Within ML-r2SCAN+rVV10, monolayer MoSSe (S side down) on Ni(111) is found to have an unrelaxed work of separation W_sep of 1.5 J m⁻².
Within ML-r2SCAN+rVV10, a TiC(100) contact to ML h-BN is found to have an unrelaxed work of separation W_sep of 0.4 J m⁻².
a CoSi2(111) contact to ML Bi2Se3 was studied in ML-r2SCAN+rVV10, where its unrelaxed work of separation W_sep equals 0.4 J m⁻².
a Sn(101) contact to ML ZrNCl was studied in ML-r2SCAN+rVV10, where its unrelaxed work of separation W_sep equals 0.3 J m⁻².
an Ir(111) contact to ML ZrS2 was studied in ML-r2SCAN+rVV10, where its unrelaxed work of separation W_sep equals 1.7 J m⁻².
Within ML-r2SCAN+rVV10, an AuAl2(111) contact to ML SnS2 is found to have an unrelaxed work of separation W_sep of 3.1 J m⁻².
a TaSe2 contact to ML SnS2 was studied in ML-r2SCAN+rVV10, where its unrelaxed work of separation W_sep equals 0.2 J m⁻².
a HfTe2 contact to ML GaS was studied in ML-r2SCAN+rVV10, where its unrelaxed work of separation W_sep equals 0.2 J m⁻².
a Cu(110) contact to ML Bi2Se3 was studied in ML-r2SCAN+rVV10, where its unrelaxed work of separation W_sep equals 1.6 J m⁻².
Within ML-r2SCAN+rVV10, monolayer arsenene on CuZn(110) is found to have an unrelaxed work of separation W_sep of 0.9 J m⁻².
Within ML-r2SCAN+rVV10, an IrTe2 contact to ML ZrS2 is found to have an unrelaxed work of separation W_sep of 0.3 J m⁻².
a TaS2 contact to ML α-In2Se3 (octahedral In down) was studied in ML-r2SCAN+rVV10, where its unrelaxed work of separation W_sep equals 0.3 J m⁻².
Within ML-r2SCAN+rVV10, a NbC(100) contact to ML GaS is found to have an unrelaxed work of separation W_sep of 0.6 J m⁻².
monolayer Bi2Se3 on Sb(0001) was studied in ML-r2SCAN+rVV10, where its unrelaxed work of separation W_sep equals 0.3 J m⁻².
monolayer α-In2Se3 (tetrahedral In down) on Zn(10-10) was studied in ML-r2SCAN+rVV10, where its unrelaxed work of separation W_sep equals 0.3 J m⁻².
a VN(100) contact to ML MoS2 was studied in ML-r2SCAN+rVV10, where its unrelaxed work of separation W_sep equals 0.7 J m⁻².